Approximate values from a learned model for known or invented materials (not simulated directly):

With ML-DFT-r2SCAN, we obtain for the YIr₂/silicon(001) interface, with segregated P an areal energy density of the interface of -0.16 J m⁻².
With an ML model of a dielectric-dependent hybrid + spin-orbit coupling, we obtain for the calcium zirconate/YₓBi₁₋ₓScO₃ (x = 0.5) heterojunction, (001) orientation, at the in-plane lattice constant of Sr₀.₅Pb₀.₅TiO₃ (remark: this method failed a lab check) a conduction band step from CaZrO₃ to Y₀.₅Bi₀.₅ScO₃ of -0.58 eV.